P63/mmc Pm(0001) on P63mc CdSe(10-10) by ML-r²SCAN+rVV10 (remark: this method failed a lab check) => work of separation 1.9 J/m²
MgBe4CoO6 in R3m by ML-r²SCAN+U => predicted E_gap 3.5 eV
Sr2NiMoO6 in Fm-3m, O migration by the vacancy mechanism, charge: -2, path: the easiest by ML-HSE06 on a learned potential's paths => E_mig 1.0 eV
Au7RhF12 in R-3 by ML-DFT-r2SCAN => E_f -1.0 eV per atom